Machine-learning estimates for possibly hypothetical materials:

crystalline HfZrN2 on amorphous HfSiO4 with 7 O/nm² between them | ML-r2SCAN meta-GGA (remark: a learned potential made the glass; this method failed a lab check) | Φm,eff: 4.52 eV
rhombohedral Li8PdO6 in R-3, No. 148, (0001) facet | ML-r2SCAN meta-GGA | VBM depth below vacuum: 3.71 eV
bilayer Co3TeI7 | ML-r2SCAN+rVV10 (remark: this method failed a lab check) | separation work: 0.257 J m-2
Sr2HgSn in Fm-3m, neutral Hg vacancy, Hg-rich | ML-r2SCAN+rVV10 | ΔEf: 0.85 eV
amorphous Fe75Hf8Te17 | ML-r2SCAN meta-GGA (remark: a learned potential made the glass) | per-atom formation energy: 0.05 eV per atom
cubic Zr7TaC8 in Fm-3m, No. 225 | ML-r2SCAN meta-GGA | K0: 246 GPa
GaGe2Te3Se4 in P-3m1 | ML-r2SCAN+rVV10 | G: 13.6 GPa
hexagonal InAgAu6 in P-6m2, No. 187 | ML-r2SCAN meta-GGA | K0: 134 GPa
V2Mn4GeSi in P4/mmm | ML-r2SCAN meta-GGA | estimated electronic band gap: 0.00 eV
monoclinic ordered Ba0.1875Sr0.25Ca0.5625Te in C2/c, No. 15, calculated at 300 K | ML-r2SCAN+rVV10 | monoisotopic lattice thermal conductivity: 3.6 W/m-K
non-crystalline Si-C-H-N (24 at.% C, 11 at.% H and 6 at.% N, balance Si, ρ = 2.433 g/cm³) | ML-r2SCAN meta-GGA (remark: a learned potential made the glass) | static relative permittivity: 13.9
monoclinic Y2C3Sb in C2/m, No. 12, (201) facet | an ML model of the study of adsorption in HSE06 (starting from r2SCAN+rVV10's structures) | energy of adsorption of CO from the Heyd–Scuseria–Ernzerhof (HSE06) functional: -0.79 eV
tetragonal AgCd2AlTe4 in I-42m, No. 121, H_i defect, optimal growth conditions for forming the defect | ML-r2SCAN+rVV10 with HSE06 band edges (remark: further charges may be stable) | formation energy with the Fermi level at midgap: 1.89 eV
monoclinic MgPt3Ir2 in C2/m, No. 12 | ML-r2SCAN meta-GGA | estimated electronic band gap: 0.00 eV
rhombohedral In2Ge3N4 in R-3m, No. 166, interchange of one In atom and one Ge atom, charge: 0 | ML-r2SCAN meta-GGA | formation energy of a close antisite pair: 0.34 eV
junction between SrZrO3 and SrHf0.25Ti0.75O3 on La0.5Y0.5AlO3(001) | an ML model of a dielectric-dependent hybrid + spin-orbit coupling (remark: this method failed a lab check) | conduction band offset Ec(second layer) − Ec(first layer): -1.60 eV